Surrogate-model predictions

| formula | space group | system | functional | result |
|---|---|---|---|---|
| HfO2 | P21/c | In hopping via vacancies, monoclinic, on Hf's site, paired with a vacancy of Hf, charge -5 | ML-HSE06 | migration barrier 2.36 eV |
| GeO2 | - | vacancy-mediated S_O (V_O partner) in the 0 charge state, rutile | ML-estimated r2SCAN | migration barrier 3.6 eV |
| 3C-SiC | - | Mn_C–V_C complex, q = +1 | ML-r2SCAN | migration enthalpy 5.77 eV |
| monoclinic zirconium(IV) oxide | - | migration of the vanadium interstitial, q = +5 | ML-estimated HSE06 | migration barrier 1.96 eV |
| wurtzite BeO | - | Ti on interstitial sites with charge +1 | estimated r2SCAN | long-range migration barrier 1.26 eV |
| zinc-blende InP | - | He(i) [+2] | ML-HSE06 | migration barrier 1.16 eV |